A fitted model's guesses for materials that may not exist

Within ML-r2SCAN, the (001) surface of Co3Pt in Pnma is found to have a work function Φ of 4.83 eV. Within ML-r2SCAN, orthorhombic Pm2SiO4Se in Pbcm, orthorhombic (remark: without LO-TO splitting) is found to have a highest optical phonon frequency at Γ of 988 1/cm. Within ML-r2SCAN, a (21-31) slab of hexagonal LaCo3Si2Ni10 in P-6, hexagonal is found to have a work function Φ of 4.19 eV. Within ML-r2SCAN, Y7InO12 in Imma (remark: without LO-TO splitting) is found to have a highest optical phonon frequency at Γ of 605 1/cm.